Machine-learning estimates (not first-principles results)

Task: estimate the ML-DD-RSH-CAM result for a missing Zn atom in ZnBeTeSe [Pmn21, #31] (remark: further charges may be stable).
Answer: transition level ε(−/0) measured from the VBM 0.44 eV

Q: What does ML-r2SCAN+U and HSE06 give for VCrTb2O8 [F222, #22]?
A: The εs is 12.2.